Approximate values: calculated results with some random noise added.

The approximate HSE06 prediction for the ΔE_seg (AlN bulk → interface) of interstitial Cu at the AlN/GaN(0001) interface (2.85 × 10¹⁴ atoms per square centimeter) is about -0.47 eV.
Approximate HSE06+SOC puts the VBO (In₀.₂₅Al₀.₃₇₅Ga₀.₃₇₅P − Al₀.₀₆₂₅Ga₀.₉₃₇₅P) for the In₀.₂₅Al₀.₃₇₅Ga₀.₃₇₅P/AlₓGa₁₋ₓP (x = 0.0625) heterojunction (substrate: GaP(001)) at -0.1 eV.
Entry for P3221 CaIr2P2(0001) on P42/mnm MgH2(110): approximate r2SCAN+rVV10 with HSE06 band edges CBO (CaIr₂P₂ − MgH₂) = -0.28 eV.
Approximate r2SCAN | a Cu substitutional on Zn neighboring a Cl substitutional on O in B4 ZnO | energy of the lowest-lying structure found with net charge 0 and pair distance 3.79 Å, referenced to the closest pair | about 0.7 eV
The barrier to migration in the [1 0 0] direction for interstitial Na (Naᵢ) diffusion in ordered Hf₀.₅Zr₀.₅O₂ (Pc, No. 7, ordered ferroelectric, singly positive), according to approximate HSE06, is 2.55 eV.
